compound, space group, system, theory, remark, IP [eV]
HfNi2O4, "C2/m, No. 12", (100) face, ML-r²SCAN, -, 5.5
Ba4CrO8Ta, "Cmmm, No. 65", (100) face, ML-r2SCAN+U, -, 2.5
SnAs4S7, P3, (10-11) surface, ML-r2SCAN+rVV10, -, 5.5
SrCa2N2, P63/mmc, (0001) surface, ML-r²SCAN, -, 2.0
LuO8RbTi3, "R-3m, No. 166", (0001) face, ML-r2SCAN+U, -, 4.8
bismuth dioxide (BiO2), "C2/m, No. 12", (20-1) face, ML-r2SCAN+rVV10, -, 5.8
AsO6TaTi, "P-1, No. 2", (1-10) face, ML-r²SCAN, -, 7.2
Cs2O12Pu3Th, "C2/m, No. 12", (110) face, ML-r²SCAN, -, 4.8
NdCrN3, Pcca, (010) surface, ML-r²SCAN, 4f levels left out, 5.1
Ba3SiSe5, I4/mcm, (112) surface, ML-r2SCAN+rVV10, -, 3.8
Cl6MgZr, "P-3, No. 147", (0001) face, ML-r2SCAN+rVV10, -, 8.4
SeO2, Cccm, (001) surface, ML-r2SCAN+rVV10, -, 7.5
C7H7LiO4, "P2_1/c, No. 14", (011) face, ML-r²SCAN, -, 5.7
B2O9P2Sb2, "P2_1/c, No. 14", (010) face, ML-r²SCAN, -, 6.6
α-gadolinium sesquisulfide, -, (010) face, ML-r2SCAN+rVV10, -, 5.7
Cs2Cu2K4O5, "C2/m, No. 12", (20-1) face, ML-r2SCAN+U, -, 2.1
Al3C2NbO14Sr3, "P321, No. 150", (10-10) face, ML-r²SCAN, -, 6.1
LaRhO3, P321, (11-21) surface, ML-r²SCAN, -, 4.5
Bi2O5Tl4, "Pnna, No. 52", (101) face, ML-r²SCAN, -, 4.6
AlCsO8Se2, "P-3, No. 147", (0001) face, ML-r²SCAN, -, 6.0
SiTe3Tl2, "Pnma, No. 62", (011) face, ML-r²SCAN, -, 4.6
AgS2Sc, "P-3m1, No. 164", (11-20) face, ML-r²SCAN, -, 5.8
Be4C5N10Zn, "I-4, No. 82", (100) face, ML-r²SCAN, -, 6.3
CuHO5PSr, "P2_12_12_1, No. 19", (100) face, ML-r²SCAN, -, 6.0
BrI3, "P-1, No. 2", (001) face, ML-r2SCAN+rVV10, -, 6.3
AgC2GaO6, "R-3, No. 148", (01-12) face, ML-r2SCAN+rVV10, -, 6.8
PdSi3C4, Pmn21, (010) surface, ML-r2SCAN+rVV10, -, 5.1
I4NNbOW, "P1, No. 1", (011) face, ML-r2SCAN+U+rVV10, -, 5.7
Cs2GeO12Te3, "R-3m, No. 166", (10-11) face, ML-r2SCAN+rVV10, -, 5.1
GaNaP2Rb2, "Ibam, No. 72", (010) face, ML-r2SCAN+rVV10, -, 1.7
Ge3Mg3O12V2, "I2_12_12_1, No. 24", (013) face, ML-r2SCAN+U+rVV10, -, 5.0
Fr3FeRhF8, Pccm, (121) surface, ML-r²SCAN, -, 3.7